compound & theory & d_min (film–substrate) [Å] \\
\hline
Pt(100) (Fm-3m)/MnPt(110) (P4/mmm) interface & ML-r2SCAN+rVV10 & 2.66 \\
Nb(100) (Im-3m)/MoO2(001) (P42/mnm) interface & ML-r2SCAN+rVV10 & 2.02 \\
MoSi2(001) (I4/mmm)/Ba3In2O6(001) (I4/mmm) interface & ML-r2SCAN+rVV10 & 1.66 \\
V(110) (Im-3m)/SiO2(001) (P41212) interface & ML-r2SCAN+rVV10 & 1.99 \\